At the ML-DD-RSH-CAM level, the point defect Hf_Bi in BiSbTe3 (space group R3m) (remark: further charges may be stable) shows a (0/1−) level relative to the valence band maximum of 0.71 eV. At the ML-DD-RSH-CAM level, B on P's site in Ga8As7P (space group F-43m) (remark: further charges may be stable) shows a (0/1−) level relative to the valence band maximum of 0.11 eV. At the ML-r2SCAN+rVV10 with HSE06 band edges level, the point defect Mg_Al in Al4InSb5 (space group Imm2) (remark: further charges may be stable) shows a (0/1−) level relative to the valence band maximum of 0.02 eV. According to ML-HSE, the point defect La_S in La4O4Se2S (space group Amm2) (remark: further charges may be stable) has a (0/1−) level relative to the valence band maximum of 1.93 eV. At the ML-r2SCAN with HSE06 band edges level, the point defect Mg_Ga in SnGaBaH (space group P3m1) (remark: further charges may be stable) shows a (0/1−) level relative to the valence band maximum of 0.01 eV. At the ML-HSE level, the point defect Li_Zn in zinc orthosilicate-II (remark: further charges may be stable) shows a (0/1−) level relative to the valence band maximum of 0.73 eV. According to ML-r2SCAN+rVV10 with HSE06 band edges, V on Ge's site in GeS2 (space group P21/c) (remark: further charges may be stable) has a (0/1−) level relative to the valence band maximum of 2.26 eV. At the ML-HSE level, the point defect N_Te in SrTe (strontium monotelluride) (space group Fm-3m) (remark: further charges may be stable) shows a (0/1−) level relative to the valence band maximum of 0.95 eV. According to ML-HSE, the point defect O_i in Bi2NiO4 (space group Cmcm) (remark: further charges may be stable) has a (0/1−) level relative to the valence band maximum of 0.83 eV. According to ML-r2SCAN with HSE06 band edges, interstitial O in Sr4ScHO5 (space group R-3m) (remark: further charges may be stable) has a (0/1−) level relative to the valence band maximum of 2.48 eV. At the ML-DD-RSH-CAM level, the point defect N_O in Ba3BO3P (space group P6_3/mmc) (remark: further charges may be stable) shows a (0/1−) level relative to the valence band maximum of 0.92 eV. At the ML-r2SCAN with HSE06 band edges level, Mg on Al's site in Ca3Al3NbSi2O14 (space group P321) (remark: further charges may be stable) shows a (0/1−) level relative to the valence band maximum of 1.60 eV. According to ML-r2SCAN+rVV10 with HSE06 band edges, the point defect Sn_As in GeSi2As3 (space group C2/m) (remark: further charges may be stable) has a (0/1−) level relative to the valence band maximum of 0.10 eV. According to ML-DD-RSH-CAM, Mn on In's site in AgInTeS (space group Cc) (remark: further charges may be stable) has a (0/1−) level relative to the valence band maximum of 0.17 eV. According to ML-r2SCAN with HSE06 band edges, the point defect Ca_Al in AlScTeO6 (space group P-31c) (remark: further charges may be stable) has a (0/1−) level relative to the valence band maximum of 1.33 eV. At the ML-r2SCAN+rVV10 with HSE06 band edges level, Sb vacancy in InAlSb2 (space group R3m) (remark: further charges may be stable) shows a (0/1−) level relative to the valence band maximum of 0.33 eV. At the ML-r2SCAN+rVV10 with HSE06 band edges level, the point defect Ag_In in In2BaSe4 (space group Fddd) (remark: further charges may be stable) shows a (0/1−) level relative to the valence band maximum of 0.97 eV. According to ML-HSE, the point defect v_Mg in MgSr4Si2N6 (space group Fddd) (remark: further charges may be stable) has a (0/1−) level relative to the valence band maximum of 0.73 eV. According to ML-DD-RSH-CAM, the point defect Li_Mg in Mg2SiO4 (dimagnesium silicate) (space group Imma) (remark: further charges may be stable) has a (0/1−) level relative to the valence band maximum of 2.61 eV. According to ML-r2SCAN+rVV10 with HSE06 band edges, the point defect Nb_Zr in Zr2Se5 (space group P2_1/m) (remark: further charges may be stable) has a (0/1−) level relative to the valence band maximum of 0.92 eV. At the ML-r2SCAN with HSE06 band edges level, the point defect N_Se in Sc3YSe6 (space group P2_1/m) (remark: further charges may be stable) shows a (0/1−) level relative to the valence band maximum of 0.02 eV. According to ML-r²SCAN, the point defect Sn_Ge in AcKGe (space group Pnma) (remark: further charges may be stable) has a (0/1−) level relative to the valence band maximum of 0.71 eV. According to ML-HSE, the point defect Rh_Ge in GeTe2O6 (space group P2_1/c) (remark: further charges may be stable) has a (0/1−) level relative to the valence band maximum of 2.08 eV. At the ML-r²SCAN level, the point defect Ni_Ge in Ge3N4 (trigermanium tetranitride) (space group P6_3/m) (remark: further charges may be stable) shows a (0/1−) level relative to the valence band maximum of 1.15 eV.